Note: every value here is a machine-learned estimate of the named method's result; none was calculated or measured. Some random noise has been added.

Estimated HSE06 | the Si vacancy in the first coordination shell of Zn at a site normally held by Si in 3C-SiC | defect binding energy (pair and separate parts all uncharged, positive means bound) | 0.32 eV
We report the estimated r2SCAN work of separation (relaxed separated slabs minus the joined interface, per unit area, with the impurity on its preferred side) for a layer of Sb(0001) on a substrate of ruthenium diboride-type RuB2(110) with Cl at 1.12 monolayer coverage sandwiched between them (remark: not checked against measurements) as 0.12 J/m².
The pairwise binding energy obtained with estimated HSE06 for Li on the Ge sublattice as a nearest neighbour of Y on the Ge sublattice in germanium (remark: all defects neutral) is 2.8 eV.
For AuAl2 (fluorite type) on Si(001) with Na at an interstitial site at the interface (remark: an idealized interface), the estimated r2SCAN segregation energy (dopant energy at the best interface site minus that inside the semiconductor) is -0.28 eV.
Estimated HSE06 puts the neutral-pair binding energy (positive when the pair is more stable than its separate neutral parts) for an extra Ni atom between lattice sites next to a single Co interstitial in SiC (P63mc) at 1.65 eV.
The estimated HSE06 prediction for the neutral-pair binding energy (positive when the pair is more stable than its separate neutral parts) of the first-neighbour pair formed by the Mo interstitial and one Fe atom in an interstitial position in fluorite CeO2 is 0.5 eV.
The estimated HSE06 pairing energy (isolated neutral defects minus neutral pair, positive if bound) for 3C-SiC containing Cl on the C sublattice and an extra O atom between lattice sites as nearest neighbours is 2.46 eV.
